Within ML-r²SCAN+rVV10 with HSE06 band edges, tetragonal ZrO$_{2}$(101) with a SnSe$_{2}$(0001) overlayer is found to have a valence band offset E$_{v}$(SnSe$_{2}$) − E$_{v}$(ZrO$_{2}$) of 1.36 eV.
A (2 0 1) slab of BiLiTe in Pnma was studied in ML-r²SCAN+rVV10, where its surface energy σ equals 0.36 J/m^2.
Within ML-r2SCAN meta-GGA, amorphous Si77Ti16Mg7 oxynitride with 14% N (remark: a learned potential made the glass) is found to have an energy of formation of -2.64 eV/atom.
Within ML-r²SCAN and r²SCAN+rVV10, Cs$_{4}$Be$_{4}$MoSe$_{2}$S$_{6}$ in I4mm is found to have a high-frequency dielectric constant ε$_{∞}$ of 4.56.
the SrSn$_{0.25}$Zr$_{0.75}$O$_{3}$–KNb$_{0.75}$Ta$_{0.25}$O$_{3}$ heterointerface on a (001) SrZr$_{0.75}$Sn$_{0.25}$O$_{3}$ substrate was studied in an ML model of a dielectric-dependent hybrid with spin–orbit coupling (remark: this method failed a lab check), where its conduction band offset E$_{c}$(KTa$_{0.25}$Nb$_{0.75}$O$_{3}$) − E$_{c}$(SrZr$_{0.75}$Sn$_{0.25}$O$_{3}$) equals -2.72 eV.
amorphous Ni$_{61}$La$_{39}$ alloy was studied in ML-r2SCAN meta-GGA (remark: a learned potential made the glass), where its mass density ρ$_{m}$ equals 7.41 g/cm³.
RbTbSe$_{2}$(10$\bar{1}$4)/PdGa(100) was studied in ML-r²SCAN+rVV10 (remark: this method failed a lab check), where its ideal work of separation equals 0.93 J/m^2.
Within ML-r²SCAN+rVV10, a (3 1 0) slab of FeRh$_{2}$Se$_{4}$ in Cm is found to have a surface energy σ of 0.88 J/m^2.
Within ML-r²SCAN+rVV10, CaCdSe$_{2}$ in I$\bar{4}$2d is found to have an E$_{form}$ of -1.31 eV/atom.
Within ML-r2SCAN meta-GGA, RbSr$_{2}$MgF$_{8}$ in Pcca is found to have a high-frequency dielectric constant ε$_{∞}$ of 2.59.
A N_Se center in hexagonal Y3AgGeSe7 in P63, No. 173 was studied in ML-r²SCAN with HSE06 band edges (remark: further charges may be stable), where its E(0/-1) - E$_{VBM}$ equals 0.26 eV.
Within ML-r²SCAN+rVV10 with HSE06 band edges, the Pt(111)–MoS$_{2}$ monolayer interface (remark: this method failed a lab check) is found to have an n-type barrier height of 0.88 eV.